Predictions of a model fitted to DFT for real and hypothetical materials (not simulated directly)

formula & symmetry & system & functional & result \\
\hline
BaF$_4$Zn & Pbcn & absolute temperature 300 K & ML-r²SCAN+rVV10 & isotopically pure lattice thermal conductivity 1.39 W/(m K) \\
Fm-3m K2Pt(111) on Fd-3m Si(110) & - & - & ML-r²SCAN+rVV10 with HSE06 band edges & valence offset (film less substrate) -0.27 eV \\
ZnSc10O16 & R3m & - & ML-r²SCAN0 & static dielectric constant 14.6 \\
AuBa$_4$Sb$_2$ & R-3m & gold diffusion via vacancies, path: the easiest & ML-r²SCAN on a learned potential's paths & migration barrier 1.37 eV \\